# A fitted model's guesses for known or invented materials

We ran ML-DFT (r2SCAN) on Nb14RhPt [Cmmm] and found that its interband ε2 (3 eV) is 17.6.